Machine-learning estimates, not calculations

Q: What does ML-predicted DFT-HSE06 give for a vacancy of Ga next to interstitial Cl in wurtzite GaN [P63mc] (remark: shallow levels aren't counted)?
A: The (0/+) donor level above the valence band is 0.93 eV.